Values estimated by a neural network

a (101)-oriented tetragonal Hf₂ReB₂ surface in P4/mbm was studied in ML-r²SCAN, where its work function equals 3.99 eV.

hexagonal Nb₂Mn₃Sn in P6₃/mmc was studied in ML-PBEsol, where its shear modulus equals 79 GPa.

Within ML-r2SCAN, from the Fermi surface, tetragonal Sb₂Si in I4/mcm is found to have a mean plasma frequency of 3.80 eV.

Within ML-r²SCAN, PdTeS in F23 (remark: without LO-TO splitting) is found to have a top optical phonon of 320 cm⁻¹.

Within ML-r²SCAN, triclinic LaAlMo₃O₁₀ in P-1 (remark: without LO-TO splitting) is found to have a top optical phonon of 820 cm⁻¹.

Within ML-r2SCAN+rVV10, a-As–Sb–Te (39 at.% As, 11 at.% Sb and 50 at.% Te) (remark: a learned potential made the glass) is found to have a density of 5.49 g/cm³.

orthorhombic BiScSe₃ in Pnma was studied in ML-HSE06 with spin-orbit coupling, where its predicted band gap equals 1.47 eV.

hexagonal Ta₃Sn₂C₂ in P6₃/mmc was studied in ML-r²SCAN, where its predicted band gap equals 0.00 eV.

Within ML-r²SCAN, Sr2Pt7AlAs3 in I-4m2 is found to have a predicted band gap of 0.00 eV.

Within ML-r2SCAN+rVV10 with HSE06 band edges, cubic Li₂S(111)/rhombohedral Sb₂Te₃(0001) is found to have a valence offset (film less substrate) of -0.63 eV.

Within ML-r²SCAN, the (011) surface of Sr3PtAu in P-1 is found to have an adsorption energy of NH3 by r2SCAN of -0.75 eV.

Within ML-HSE06, triclinic C₁₄H₁₀O₂ in P-1 is found to have a predicted band gap of 3.15 eV.

monoclinic LaY₂Te₆Rh₃ in C2/c was studied in ML-r2SCAN+rVV10, where its mean electron mass equals 0.59 electron masses.

cubic NiAl(110) on trigonal CaI₂(0001) was studied in ML-r2SCAN+rVV10 with HSE06 band edges (remark: this method failed a lab check), where its electron barrier equals 2.02 eV.

Within an ML model of the study of adsorption in HSE06 (starting from r2SCAN's structures), the (11-2) surface of Ba2Pd3PtCa2In2 in Pm is found to have an adsorption energy of O by HSE06 of -0.64 eV.

Within ML-r²SCAN, a largely disordered ReTl/Al₂O₃ stack (remark: a learned potential made the glass; this method failed a lab check) is found to have an effective work function of 3.98 eV.

Within an ML model of a dielectric-dependent hybrid + spin-orbit coupling, the CaSnO₃–SrSnO₃ heterointerface on SrSnO₃(001) (remark: this method failed a lab check) is found to have an electron barrier from the first layer into the second of -0.26 eV.

rhombohedral ZnPtF₆(01-12)/SiO₂(100) (I-42d), fit 2 was studied in ML-r2SCAN+rVV10 (remark: this method failed a lab check), where its work of separation equals 2.03 J/m².

Lu16Os7RuS14O5 in C2/c was studied in ML-r2SCANh, where its energy of formation equals -2.05 eV per atom.

Y3ScO6 in Ia-3 was studied in ML-r2SCAN0 (remark: without LO-TO splitting), where its top optical phonon equals 624 cm⁻¹.

perovskite GdVO₃ was studied in ML-r²SCAN, where its predicted band gap equals 0.30 eV.

F on O's site in Y2W3O12 in Pbcn was studied in ML-r2SCAN with HSE06 band edges (remark: further charges may be stable), where its transition level above valence band (+1/0) equals 4.29 eV.

monoclinic NbCuAg₈Bi in P2 was studied in ML-r²SCAN, where its predicted band gap equals 0.00 eV.

a GaN channel with a Tm₀.₈Sc₀.₂O₁.₅ dielectric was studied in ML-r2SCAN with hybrid band edges (remark: a learned potential made the glass; this method failed a lab check; 4f levels left out), where its electron barrier equals 1.46 eV.